Estimated by a model fitted to DFT

crystal  functional  work of separation [J/m²]
F-43m GaAs(100) on Aem2 Bi2TeO5(100)  surrogate r2SCAN+rVV10  0.68
P63/mmc Ru(10-11) on Pm-3m TbMg(110)  surrogate r2SCAN+rVV10  3.92